{"compound": "Y₄GaBi(11-1)", "space_group": "C2/c, No. 15", "method": "ML-DFT (r2SCAN)", "work function Φ [eV]": 3.07}
{"compound": "amorphous Sr46Se39Ti15 oxynitride with 22% N", "method": "ML-DFT (r2SCAN)", "remark": "a learned potential made the glass", "form. energy [eV/atom]": -2.24}
{"compound": "Mg₄In₅", "space_group": "Cmmm, No. 65", "method": "ML-r2SCAN+rVV10", "ΔH_f [eV/atom]": -0.10}
{"compound": "CdBeSe₂", "space_group": "Pna2₁, No. 33", "system": "indium dopant on a cadmium site (InCd)", "method": "ML-hybrid DFT (HSE06)", "remark": "further charges may be stable", "charge-state transition level (0/-1) referenced to the VBM [eV]": 2.48}
{"compound": "Zn₂TiMg", "space_group": "Fm-3m, No. 225", "method": "ML-DFT-PBEsol", "room-temperature resistivity [μΩ cm]": 19.7}
{"compound": "amorphous Hf₂₇.₁La₁₀.₅Al₂.₈O₂₉.₇N₂₉.₇", "method": "ML-r2SCAN+rVV10", "remark": "a learned potential made the glass", "energy of formation from the elements [eV/atom]": -2.66}
{"compound": "B₂₀H₁₇ClO₂", "space_group": "P1, No. 1", "method": "ML-r2SCAN+rVV10", "hole effective mass [m_e]": 16.0}
{"compound": "tin", "space_group": "R-3m, No. 166", "system": "dilute Ga impurity", "method": "ML-r2SCAN+rVV10", "enthalpy of solution from the pure element [eV]": 0.39}
{"compound": "crystalline HfBi/HfO₂ gate stack, with 7 O/nm² at the interface", "method": "ML-DFT (r2SCAN)", "remark": "a learned potential made the glass; this method failed a lab check", "gate electrode EWF [eV]": 3.86}
{"compound": "MgAlBO₄(111)", "space_group": "P1, No. 1", "method": "ML-RPBE", "RPBE adsorption energy of O [eV]": 1.73}
{"compound": "R-3m PtCoO2(0001) on Pna21 BiInO3(100)", "method": "ML-r2SCAN+rVV10 with HSE06 band edges", "remark": "this method failed a lab check", "E_c − E_F at the interface [eV]": 2.27}
{"compound": "GaN covered by Al₀.₈Si₀.₂O₀.₉₇N₀.₄₂", "method": "ML-r2SCAN with hybrid band edges", "remark": "a learned potential made the glass; this method failed a lab check", "CBO (Al₀.₈Si₀.₂O₀.₉₇N₀.₄₂ relative to GaN) [eV]": 2.40}
{"compound": "bilayer AgPH3F3", "method": "ML-r2SCAN+rVV10", "remark": "this method failed a lab check", "ideal work of separation [J m-2]": 0.235}
{"compound": "Te₃AsS₃", "space_group": "P6₃/m, No. 176", "method": "ML-DFT (r2SCAN)", "estimated band gap [eV]": 0.00}
{"compound": "Ti₉Zn₂CN₅", "space_group": "P-3m1, No. 164", "method": "ML-DFT (r2SCAN)", "G-modulus [GPa]": 119}
{"compound": "amorphous SiO₂–HfO₂ dielectric stack incorporating a layer of Te–V–O with cation fractions of 50% Te and 50% V", "method": "ML-DFT (r2SCAN)", "remark": "a learned potential made the glass; this method failed a lab check; the HfO2 is largely crystalline", "V_t shift [V]": -0.665}